{"formula": "C14H13ClO4", "sg": "P-1", "xc": "ML-r²SCAN+rVV10", "effective mass of electrons [m_e]": 8.5}